# A fitted model's guesses for materials that may not exist (not calculations)

When Sr2TiAlSn2S8 (P-1) is calculated with ML-r2SCAN and r2SCAN+rVV10, the sub-gap reflectivity R is 0.200.